Neural-network predictions for real and hypothetical materials

Task: estimate the ML-r2SCAN+rVV10 with HSE06 band edges result for Pd(001) on GeO2(100) (rutile structure).
Answer: barrier height ΦBn 0.0 eV

Task: estimate the ML-r2SCAN+rVV10 with HSE06 band edges result for RuAl(110) on Ta3N5(011) (pseudobrookite structure).
Answer: barrier height ΦBn 0.3 eV

Q: What does ML-r2SCAN+rVV10 with HSE06 band edges give for the interface between iridium(001) and beryllium aluminate (101) (olivine structure)?
A: The barrier height ΦBn is 4.9 eV.

Task: estimate the ML-r2SCAN+rVV10 with HSE06 band edges result for the interface between osmium(0001) and bismuth oxychloride (001) (matlockite structure).
Answer: barrier height ΦBn 0.1 eV

Task: estimate the ML-r2SCAN+rVV10 with HSE06 band edges result for the interface between CuAu(101) and ZrO2-terminated barium zirconate (001) (cubic perovskite structure).
Answer: barrier height ΦBn 2.0 eV

Q: What does ML-r2SCAN+rVV10 with HSE06 band edges give for RuAl(110) on BaO-ended BaTiO3(001) (cubic perovskite structure)?
A: The barrier height ΦBn is 1.1 eV.

Q: What does ML-r2SCAN+rVV10 with HSE06 band edges give for the interface between indium(101) and zinc metatitanate (10−14) (ilmenite structure)?
A: The barrier height ΦBn is 1.0 eV.

Task: estimate the ML-r2SCAN+rVV10 with HSE06 band edges result for the interface between platinum(111) and Al-terminated lithium aluminate (101) (γ-LiAlO2 structure).
Answer: barrier height ΦBn 3.8 eV

Task: estimate the ML-r2SCAN+rVV10 with HSE06 band edges result for the interface between bismuth(0001) and indium oxide (0001) (corundum structure).
Answer: barrier height ΦBn 0.0 eV

Task: estimate the ML-r2SCAN+rVV10 with HSE06 band edges result for Co(0001) on Na2O(111) (antifluorite structure).
Answer: barrier height ΦBn 2.5 eV

Q: What does ML-r2SCAN+rVV10 with HSE06 band edges give for the interface between chromium(110) and gallium oxide (11−20) (corundum structure)?
A: The barrier height ΦBn is 0.3 eV.

Task: estimate the ML-r2SCAN+rVV10 with HSE06 band edges result for the interface between Pt3Sn(111) and Li-terminated lithium aluminate (101) (γ-LiAlO2 structure).
Answer: barrier height ΦBn 3.3 eV

Task: estimate the ML-r2SCAN+rVV10 with HSE06 band edges result for the interface between lanthanum(111) and YLF(112) (scheelite structure).
Answer: barrier height ΦBn 2.6 eV

Q: What does ML-r2SCAN+rVV10 with HSE06 band edges give for the interface between nickel(111) and tellurium dioxide (100) (paratellurite structure)?
A: The barrier height ΦBn is 2.0 eV.

Q: What does ML-r2SCAN+rVV10 with HSE06 band edges give for the interface between rhodium(111) and magnesium titanate (10−14) (ilmenite structure)?
A: The barrier height ΦBn is 1.5 eV.

Q: What does ML-r2SCAN+rVV10 with HSE06 band edges give for the interface between copper(111) and lanthanum gallate (010) (orthorhombic perovskite structure)?
A: The barrier height ΦBn is 2.9 eV.

Q: What does ML-r2SCAN+rVV10 with HSE06 band edges give for the interface between vanadium(110) and YLF(112) (scheelite structure)?
A: The barrier height ΦBn is 3.5 eV.

Q: What does ML-r2SCAN+rVV10 with HSE06 band edges give for the interface between palladium(001) and tantalum pentoxide (111) (B-type pentoxide structure)?
A: The barrier height ΦBn is 1.6 eV.

Q: What does ML-r2SCAN+rVV10 with HSE06 band edges give for the interface between cobalt aluminide (110) and lanthanum scandate (010) (orthorhombic perovskite structure)?
A: The barrier height ΦBn is 2.9 eV.

Task: estimate the ML-r2SCAN+rVV10 with HSE06 band edges result for the interface between palladium(001) and Ca-terminated calcium stannate (010) (orthorhombic perovskite structure).
Answer: barrier height ΦBn 1.2 eV

Task: estimate the ML-r2SCAN+rVV10 with HSE06 band edges result for the interface between niobium(110) and scandium disilicate (111) (thortveitite structure).
Answer: barrier height ΦBn 1.8 eV

Q: What does ML-r2SCAN+rVV10 with HSE06 band edges give for the interface between CuAu(101) and sodium fluoride (110) (rock salt structure)?
A: The barrier height ΦBn is 3.9 eV.

Task: estimate the ML-r2SCAN+rVV10 with HSE06 band edges result for Pt(001) on NaCl(001) (rock salt structure).
Answer: barrier height ΦBn 3.4 eV

Q: What does ML-r2SCAN+rVV10 with HSE06 band edges give for the interface between niobium(110) and La-terminated lanthanum oxyorthosilicate (010) (X1 oxyorthosilicate structure)?
A: The barrier height ΦBn is 1.7 eV.